According to ML-HSE06, a Fe substitutional on Sc in scandium disilicate in Fd-3m, cubic (remark: further charges may be stable) has a transition level above valence band (0/-1) of 2.76 eV. At the ML-HSE06 level, N on Se's site in YAgSe2 in P212121 (remark: further charges may be stable) shows a transition level above valence band (0/-1) of 0.03 eV. According to ML-DD-RSH-CAM, an interstitial H atom in Ti3Pb2O8 in C2/m, monoclinic (remark: further charges may be stable) has a transition level above valence band (0/-1) of 3.14 eV. According to ML-HSE06, a Pd substitutional on Si in RuFeTiSi in F-43m, cubic (remark: further charges may be stable) has a transition level above valence band (0/-1) of 0.28 eV. At the ML-r²SCAN with HSE06 band edges level, C on As's site in TaRuAs in F-43m (remark: further charges may be stable) shows a transition level above valence band (0/-1) of 0.42 eV. According to ML-r²SCAN with HSE06 band edges, an interstitial H atom in zinc aluminate in Fd-3m, cubic (remark: further charges may be stable) has a transition level above valence band (0/-1) of 4.91 eV. At the ML-r²SCAN with HSE06 band edges level, a Ba substitutional on K in Li2KBN2 in I4/mmm, tetragonal (remark: further charges may be stable) shows a transition level above valence band (0/-1) of 4.11 eV. At the ML-r²SCAN with HSE06 band edges level, antisite S on the Mg sublattice in magnesium sulfide in P3m1, trigonal (remark: further charges may be stable) shows a transition level above valence band (0/-1) of 2.52 eV. According to ML-r²SCAN with HSE06 band edges, a vacant O site in magnesium titanate in R3c, rhombohedral (remark: further charges may be stable) has a transition level above valence band (0/-1) of 4.60 eV. At the ML-HSE06 level, a vacant F site in SiC2F8 in C2, monoclinic (remark: further charges may be stable) shows a transition level above valence band (0/-1) of 6.30 eV. At the ML-HSE06 level, a vanadium substitutional on Hf in hafnium oxide in Pca21, orthorhombic (remark: further charges may be stable) shows a transition level above valence band (0/-1) of 2.40 eV. According to ML-HSE06, an As substitutional on Si in orthorhombic calcium silicon nitride (remark: further charges may be stable) has a transition level above valence band (0/-1) of 3.03 eV. According to ML-r²SCAN with HSE06 band edges, a Zr substitutional on Si in NaMgSiO4H in P21, monoclinic (remark: further charges may be stable) has a transition level above valence band (0/-1) of 6.16 eV. According to ML-HSE06, Cu vacancy in Cu2MgSiTe3Se in Cm (remark: further charges may be stable) has a transition level above valence band (0/-1) of 0.06 eV. According to ML-r²SCAN+rVV10 with HSE06 band edges, a Sb substitutional on Te in HgMg3Te4 in P-43m, cubic (remark: further charges may be stable) has a transition level above valence band (0/-1) of 0.84 eV. At the ML-r²SCAN+rVV10 with HSE06 band edges level, a N substitutional on Se in zirconium diselenide in P-3m1, trigonal (remark: further charges may be stable) shows a transition level above valence band (0/-1) of 0.00 eV. At the ML-r²SCAN with HSE06 band edges level, Ga on Ti's site in CaTiTeO6 in P312 (remark: further charges may be stable) shows a transition level above valence band (0/-1) of 1.47 eV. According to ML-r²SCAN with HSE06 band edges, an Al substitutional on Si in copper zinc silicon sulfide in I-42m, tetragonal (remark: further charges may be stable) has a transition level above valence band (0/-1) of 0.17 eV. According to ML-HSE06, a C substitutional on N in Ba3P6O6N8 in P-3, trigonal (remark: further charges may be stable) has a transition level above valence band (0/-1) of 1.45 eV. At the ML-r²SCAN+rVV10 with HSE06 band edges level, a Sb substitutional on Se in BiBa2LiSe in P63/mmc, hexagonal (remark: further charges may be stable) shows a transition level above valence band (0/-1) of 0.17 eV. According to ML-r²SCAN with HSE06 band edges, a Cl substitutional on Se in MgSe2 in Pa-3, cubic (remark: further charges may be stable) has a transition level above valence band (0/-1) of 1.25 eV. According to ML-HSE06, a C substitutional on P in CdMgSi2P4 in I-4, tetragonal (remark: further charges may be stable) has a transition level above valence band (0/-1) of 0.27 eV. According to ML-r²SCAN with HSE06 band edges, an O self-interstitial in La3Ca2Sb3O14 in P-1, triclinic (remark: further charges may be stable) has a transition level above valence band (0/-1) of 2.28 eV. At the ML-HSE06 level, a vacant Nb site in WNb2O8 in P1, triclinic (remark: further charges may be stable) shows a transition level above valence band (0/-1) of 1.73 eV.